Estimated by a model fitted to DFT

{"formula": "RuAl(111) covered by AcH2(111)", "xc": "surrogate r²SCAN+rVV10", "work of separation [J/m²]": 3.46}
{"formula": "Im-3m Na(100) on Pm-3m LuPd(110)", "xc": "surrogate r²SCAN+rVV10", "work of separation [J/m²]": 0.88}
{"formula": "Rb2CaH4(001) covered by TiW(100) [bcc (100)]", "xc": "surrogate r²SCAN+rVV10", "remark": "this method failed a lab check: work of separation", "work of separation [J/m²]": 0.73}
{"formula": "P-6m2 WN(10-10) on Pm-3m ScPd3(110)", "xc": "surrogate r²SCAN+rVV10", "work of separation [J/m²]": 2.39}
{"formula": "monoclinic HfZrO4(001) [ferroelectric hafnia (100)] covered by Ag2BaSnS4(001)", "xc": "surrogate r²SCAN+rVV10", "work of separation [J/m²]": 0.72}
{"formula": "CuBS2(110) covered by FePd(101)", "xc": "surrogate r²SCAN+rVV10", "remark": "this method failed a lab check: work of separation", "work of separation [J/m²]": 1.55}
{"formula": "TiB2(10-11) covered by Au(110)", "xc": "surrogate r²SCAN+rVV10", "work of separation [J/m²]": 2.88}
{"formula": "Ca3BN3(110) covered by Pt3Ge(211)", "xc": "surrogate r²SCAN+rVV10", "remark": "this method failed a lab check: work of separation", "work of separation [J/m²]": 1.84}
{"formula": "BiNbO4(010) covered by Zn2PN3(100)", "xc": "surrogate r²SCAN+rVV10", "work of separation [J/m²]": 0.88}
{"formula": "V2GaC(0001) covered by Ti3Al(0001)", "xc": "surrogate r²SCAN+rVV10", "work of separation [J/m²]": 5.16}
{"formula": "Ir4Si5(001) covered by TaMoN(001)", "xc": "surrogate r²SCAN+rVV10", "work of separation [J/m²]": 1.88}
{"formula": "Pd(001)–B-terminated aluminium diboride-type HfB2(0001) interface", "xc": "surrogate r²SCAN+rVV10", "remark": "this method has passed no lab check, and failed one on pairs that react", "work of separation [J/m²]": 4.59}
{"formula": "Co2FeAl(110) covered by Ir3Si(110)", "xc": "surrogate r²SCAN+rVV10", "work of separation [J/m²]": 4.95}
{"formula": "Pm-3m BaSnO3(100) on Pm-3m CsPbF3(100)", "xc": "surrogate r²SCAN+rVV10", "work of separation [J/m²]": 1.32}
{"formula": "Al5C3N(0001) covered by CdTe(111)B", "xc": "surrogate r²SCAN+rVV10", "work of separation [J/m²]": 0.53}
{"formula": "Ta(110)–GeO2(100) (rutile type) interface", "xc": "surrogate r²SCAN+rVV10", "remark": "this method failed a lab check: a work of adhesion's change between two substrates", "work of separation [J/m²]": 4.26}